Approximate values from a learned model for real and hypothetical materials (not first-principles results):

Q: What does ML-r2SCAN give for Zn2O(PO4) in C2/c?
A: The cohesive energy with spin-orbit coupling is 4.48 eV/atom.

Q: What does ML-r²SCAN with HSE06's shift give for amorphous Ti51Hf22Te19Si8 oxynitride with 7% N (remark: a learned potential made the glass; this method failed a lab check)?
A: The refractive index at 633 nm is 2.249.

Task: estimate the ML-r2SCAN result for Hg4Sb4Se5S5 in I4/mmm.
Answer: universal anisotropy index 1.13

Q: What does ML-r²SCAN+U give for K2Li3Fe4O8 in P4/mbm?
A: The electron density of states mass is 11.3 m_e.

Q: What does ML-r2SCAN give for La6Al20Co2Ag in Pmma?
A: The elastic constant (C66) is 71.8 GPa.

Q: What does ML-r²SCAN+SOC give for Cs2GeBr2F4 in I4/mmm?
A: The r2SCAN gap with the coupling is 4.13 eV.

Task: estimate the ML-r²SCAN+rVV10 result for FrLi2P in Pmmn (at 300 K).
Answer: median free path (heat carriers) 14.1 nm

Task: estimate the ML-r2SCAN result for PtNiAuAg2 in Imm2.
Answer: states at Fermi level 0.474 per eV per atom

Task: estimate the ML-r2SCAN result for LiSi4B5 in P21/c.
Answer: highest longitudinal phonon frequency at gamma 916 cm-1

Q: What does ML-r²SCAN+rVV10 give for Ni3SnGe2Se9 in Cc?
A: The net moment is 0.000 μB per atom.

Q: What does ML-r²SCAN shifted to the HSE06 gap give for HfTlAgAs2O6 in C2/m?
A: The refractive index at 589 nm is 2.12.

Task: estimate the ML-r2SCAN result for LaAu2Zn3 in P6/mmm.
Answer: reflectance (dip in reflectance) 48.7 %

Q: What does ML-r2SCAN give for LaYIr2B2N2 in P4mm?
A: The interband ε2 (2 eV) is 9.5.

Task: estimate the ML-r2SCAN result for Zr2ON2 in P1.
Answer: elastic constant (C11) 349 GPa

Task: estimate the ML-r2SCAN result for Y2InNi3Os3Pt3 in F-43m.
Answer: resistivity times mean free path 19.5 ×10⁻¹⁶ Ω m²

Q: What does ML-r2SCAN give for TiAlPdZn in P-1?
A: The width of hyperbolic range is 0.000 eV.